# Machine-learning estimates for real and hypothetical materials (not simulated directly)

At the ML-HSE06 + spin-orbit coupling level, the In0.125Ga0.875As/In0.3125Ga0.6875As0.125P0.875 heterojunction (substrate: InP(001)) (remark: this method failed a lab check) shows an E_v(In0.125Ga0.875As) - E_v(In0.3125Ga0.6875As0.125P0.875) of 0.24 eV. According to ML-HSE06 + spin-orbit coupling, the GaSb/In0.9375Al0.0625As0.1875P0.8125 heterojunction (substrate: InAs(001)) (remark: this method failed a lab check) has an E_v(GaSb) - E_v(In0.9375Al0.0625As0.1875P0.8125) of 0.80 eV. At the ML-HSE06 + spin-orbit coupling level, the GaP/GaAs0.4375P0.5625 heterojunction (substrate: GaAs(001)) (remark: this method failed a lab check) shows an E_v(GaP) - E_v(GaAs0.4375P0.5625) of -0.12 eV. At the ML-HSE06 + spin-orbit coupling level, the Al0.4375Ga0.5625P0.6875Sb0.3125/In0.6875Ga0.3125P heterojunction (substrate: GaAs(001)) (remark: this method failed a lab check) shows an E_v(Al0.4375Ga0.5625P0.6875Sb0.3125) - E_v(In0.6875Ga0.3125P) of 0.42 eV. At the ML-HSE06 + spin-orbit coupling level, the Al0.5625Ga0.4375As0.5Sb0.5/Hg0.125Zn0.125Cd0.3125Mg0.4375Se heterojunction (substrate: InP(110)) (remark: this method failed a lab check) shows an E_v(Al0.5625Ga0.4375As0.5Sb0.5) - E_v(Hg0.125Zn0.125Cd0.3125Mg0.4375Se) of 1.31 eV. At the ML-HSE06 + spin-orbit coupling level, the In0.25Al0.0625Ga0.6875Sb/In0.3125Al0.6875As0.125P0.875 heterojunction (substrate: GaAs(001)) (remark: this method failed a lab check) shows an E_v(In0.25Al0.0625Ga0.6875Sb) - E_v(In0.3125Al0.6875As0.125P0.875) of 1.93 eV. At the ML-HSE06 + spin-orbit coupling level, the In0.1875Al0.8125As0.625P0.375/AlAs0.8125P0.1875 heterojunction (substrate: GaAs(001)) (remark: this method failed a lab check) shows an E_v(In0.1875Al0.8125As0.625P0.375) - E_v(AlAs0.8125P0.1875) of 0.05 eV. At the ML-HSE06 + spin-orbit coupling level, the In0.1875Al0.3125Ga0.5Sb/In0.75Al0.25As0.9375Sb0.0625 heterojunction (substrate: InP(001)) (remark: this method failed a lab check) shows an E_v(In0.1875Al0.3125Ga0.5Sb) - E_v(In0.75Al0.25As0.9375Sb0.0625) of 0.78 eV. At the ML-HSE06 + spin-orbit coupling level, In0.125Al0.0625Ga0.8125Sb/In0.9375Ga0.0625As on AlAs0.25Sb0.75(001) (remark: this method failed a lab check) shows an E_v(In0.125Al0.0625Ga0.8125Sb) - E_v(In0.9375Ga0.0625As) of 0.68 eV. According to ML-HSE06 + spin-orbit coupling, In0.25Ga0.75As0.125Sb0.875/CdSe on InAs(110) (remark: this method failed a lab check) has an E_v(In0.25Ga0.75As0.125Sb0.875) - E_v(CdSe) of 1.49 eV. According to ML-HSE06 + spin-orbit coupling, the In0.4375Al0.125Ga0.4375As/Al0.875Ga0.125As0.9375Sb0.0625 heterojunction (substrate: Si0.21875Ge0.78125(001)) (remark: this method failed a lab check) has an E_v(In0.4375Al0.125Ga0.4375As) - E_v(Al0.875Ga0.125As0.9375Sb0.0625) of 0.42 eV. According to ML-HSE06 + spin-orbit coupling, the MgS/In0.3125Al0.0625Ga0.625P heterojunction (substrate: MgS0.6875Se0.3125(110)) (remark: this method failed a lab check) has an E_v(MgS) - E_v(In0.3125Al0.0625Ga0.625P) of -2.08 eV. According to ML-HSE06 + spin-orbit coupling, the AlAs/MgS0.3125Se0.6875 heterojunction (substrate: AlAs0.375Sb0.625(001)) (remark: this method failed a lab check) has an E_v(AlAs) - E_v(MgS0.3125Se0.6875) of 1.68 eV. According to ML-HSE06 + spin-orbit coupling, the Al0.8125Ga0.1875As/In0.75Ga0.25As0.3125P0.6875 heterojunction (substrate: GaAs(001)) (remark: this method failed a lab check) has an E_v(Al0.8125Ga0.1875As) - E_v(In0.75Ga0.25As0.3125P0.6875) of -0.30 eV. According to ML-HSE06 + spin-orbit coupling, the GaAs0.4375P0.5625/Al0.75Ga0.25As0.6875P0.3125 heterojunction (substrate: GaAs(001)) (remark: this method failed a lab check) has an E_v(GaAs0.4375P0.5625) - E_v(Al0.75Ga0.25As0.6875P0.3125) of 0.38 eV. According to ML-HSE06 + spin-orbit coupling, the Al0.875Ga0.125As/GaP heterojunction (substrate: GaAs(110)) (remark: this method failed a lab check) has an E_v(Al0.875Ga0.125As) - E_v(GaP) of -0.16 eV. According to ML-HSE06 + spin-orbit coupling, the Al0.875Ga0.125As0.625P0.375/AlP0.75Sb0.25 heterojunction (substrate: In0.49Ga0.51As(110)) (remark: this method failed a lab check) has an E_v(Al0.875Ga0.125As0.625P0.375) - E_v(AlP0.75Sb0.25) of -0.23 eV. At the ML-HSE06 + spin-orbit coupling level, the Si0.25Ge0.75/Si0.6875Ge0.3125 heterojunction (substrate: Ge(110)) (remark: this method failed a lab check) shows an E_v(Si0.25Ge0.75) - E_v(Si0.6875Ge0.3125) of 0.24 eV. According to ML-HSE06 + spin-orbit coupling, the In0.5Ga0.5P/Al0.125Ga0.875As0.9375Sb0.0625 heterojunction (substrate: AlP(001)) (remark: this method failed a lab check) has an E_v(In0.5Ga0.5P) - E_v(Al0.125Ga0.875As0.9375Sb0.0625) of -0.57 eV. At the ML-HSE06 + spin-orbit coupling level, the In0.4375Ga0.5625Sb/In0.5Al0.25Ga0.25As0.9375Sb0.0625 heterojunction (substrate: GaSb(110)) (remark: this method failed a lab check) shows an E_v(In0.4375Ga0.5625Sb) - E_v(In0.5Al0.25Ga0.25As0.9375Sb0.0625) of 0.72 eV. At the ML-HSE06 + spin-orbit coupling level, the Hg0.0625Zn0.9375Te/Si0.78125Ge0.21875 heterojunction (substrate: GaSb(110)) (remark: this method failed a lab check) shows an E_v(Hg0.0625Zn0.9375Te) - E_v(Si0.78125Ge0.21875) of -0.38 eV. At the ML-HSE06 + spin-orbit coupling level, the Al0.6875Ga0.3125P/Zn0.6875Cd0.3125S heterojunction (substrate: Al0.5Ga0.5P(001)) (remark: this method failed a lab check) shows an E_v(Al0.6875Ga0.3125P) - E_v(Zn0.6875Cd0.3125S) of 0.66 eV. At the ML-HSE06 + spin-orbit coupling level, the Si0.3125Ge0.6875/Hg0.375Mg0.625Se0.8125Te0.1875 heterojunction (substrate: GaSb(110)) (remark: this method failed a lab check) shows an E_v(Si0.3125Ge0.6875) - E_v(Hg0.375Mg0.625Se0.8125Te0.1875) of 1.28 eV. According to ML-HSE06 + spin-orbit coupling, the InAs0.375P0.625/AlAs heterojunction (substrate: GaSb(001)) (remark: this method failed a lab check) has an E_v(InAs0.375P0.625) - E_v(AlAs) of 0.04 eV. At the ML-HSE06 + spin-orbit coupling level, Zn0.4375Cd0.5625Se0.625Te0.375/Al0.5Ga0.5As0.375Sb0.625 on In0.375Al0.625As(001) (remark: this method failed a lab check) shows an E_v(Zn0.4375Cd0.5625Se0.625Te0.375) - E_v(Al0.5Ga0.5As0.375Sb0.625) of -0.70 eV. At the ML-HSE06 + spin-orbit coupling level, the Hg0.1875Cd0.8125S/InAs0.25P0.75 heterojunction (substrate: Hg0.1875Cd0.8125S(110)) (remark: this method failed a lab check) shows an E_v(Hg0.1875Cd0.8125S) - E_v(InAs0.25P0.75) of -0.94 eV. At the ML-HSE06 + spin-orbit coupling level, the CdTe/Cd0.875Mg0.125Se0.1875Te0.8125 heterojunction (substrate: CdTe(001)) (remark: this method failed a lab check) shows an E_v(CdTe) - E_v(Cd0.875Mg0.125Se0.1875Te0.8125) of 0.11 eV. At the ML-HSE06 + spin-orbit coupling level, the AlAs0.75Sb0.25/CdS0.25Se0.75 heterojunction (substrate: GaSb(001)) (remark: this method failed a lab check) shows an E_v(AlAs0.75Sb0.25) - E_v(CdS0.25Se0.75) of 0.97 eV. According to ML-HSE06 + spin-orbit coupling, the InP0.875Sb0.125/In0.75Al0.25As0.25P0.75 heterojunction (substrate: InAs(001)) (remark: this method failed a lab check) has an E_v(InP0.875Sb0.125) - E_v(In0.75Al0.25As0.25P0.75) of 0.14 eV. According to ML-HSE06 + spin-orbit coupling, the AlP0.5Sb0.5/GaSb heterojunction (substrate: ZnTe(001)) (remark: this method failed a lab check) has an E_v(AlP0.5Sb0.5) - E_v(GaSb) of -0.70 eV. At the ML-HSE06 + spin-orbit coupling level, the GaAs0.5625Sb0.4375/AlAs0.5625Sb0.4375 heterojunction (substrate: InAs(001)) (remark: this method failed a lab check) shows an E_v(GaAs0.5625Sb0.4375) - E_v(AlAs0.5625Sb0.4375) of 0.49 eV. At the ML-HSE06 + spin-orbit coupling level, the In0.875Ga0.125As/In0.6875Al0.3125P heterojunction (substrate: ZnTe(110)) (remark: this method failed a lab check) shows an E_v(In0.875Ga0.125As) - E_v(In0.6875Al0.3125P) of 0.35 eV.